ML-r2SCAN+rVV10 gives KPb5LuO12 (C2/m) a bulk-to-shear modulus ratio of 2.39.

ML-r2SCAN+rVV10 predicts that Rb2PdTe2 (Cmcm) has a bulk-to-shear modulus ratio of 2.09.

ML-r2SCAN gives Hf7Zn8InGaAg7 (C2/m) a bulk-to-shear modulus ratio of 2.61.

ML-r2SCAN predicts that Sc2Fe5Si2 (P4/mmm) has a bulk-to-shear modulus ratio of 2.57.

ML-r2SCAN gives YInCu (Cmcm) a bulk-to-shear modulus ratio of 2.00.

ML-r2SCAN gives Cs2PdPu3O12 (P-43m) a bulk-to-shear modulus ratio of 2.37.

ML-r2SCAN gives V3AlB4 (Pmmm) a bulk-to-shear modulus ratio of 1.234.

ML-r2SCAN gives Nb2Pd9Ru (P4/mmm) a bulk-to-shear modulus ratio of 2.33.

ML-r2SCAN+rVV10 gives C2H4O (P2_1/c) a bulk-to-shear modulus ratio of 1.90.

ML-r2SCAN predicts that Sr2LaMg24Zn4Fe2 (Amm2) has a bulk-to-shear modulus ratio of 1.72.

ML-r2SCAN+U predicts that LiFeCrF6 (P321) has a bulk-to-shear modulus ratio of 2.26.

ML-r2SCAN predicts that Y2TiFe4Si3Mo2 (P21/m) has a bulk-to-shear modulus ratio of 1.88.

ML-r2SCAN predicts that NbNi6Ge6 (P6/mmm) has a bulk-to-shear modulus ratio of 2.18.

ML-r2SCAN predicts that Er3Zr10Ge3As3N3 (Pmmn) has a bulk-to-shear modulus ratio of 1.77.

ML-r2SCAN predicts that Co2ZrSn (I4/mmm) has a bulk-to-shear modulus ratio of 1.82.

ML-r2SCAN predicts that Ba2RhZn4Ge3 (P-4m2) has a bulk-to-shear modulus ratio of 2.24.

ML-r2SCAN predicts that Ir4BeAl3 (P4/mmm) has a bulk-to-shear modulus ratio of 1.73.

ML-r2SCAN gives Na4Cu3F10 (I4/mmm) a bulk-to-shear modulus ratio of 2.82.

ML-r2SCAN+U predicts that SrCa3Cr4H20 (Cmc21) has a bulk-to-shear modulus ratio of 1.43.

ML-r2SCAN gives Zn4In5Ga5Sn4Bi4 (Pmm2) a bulk-to-shear modulus ratio of 3.41.

ML-r2SCAN gives Cu4InSe10 (R3m) a bulk-to-shear modulus ratio of 2.93.

ML-r2SCAN gives SrAu2Al5 (Immm) a bulk-to-shear modulus ratio of 1.65.

ML-r2SCAN gives IrNi6Pt (P4/mmm) a bulk-to-shear modulus ratio of 2.30.

ML-r2SCAN predicts that SbPdMg2 (Cmcm) has a bulk-to-shear modulus ratio of 3.00.